Surrogate-model predictions

Calculations on substitutional Pd on the C site paired with substitutional Sr on the Si site (Pd_C–Sr_Si) in 4H-silicon carbide with ML-estimated HSE yield a pairing energy ((Pd_C–Sr_Si)⁺ formed from Pd_C⁺ + Sr_Si⁰, energy released on pairing) of 2.69 eV.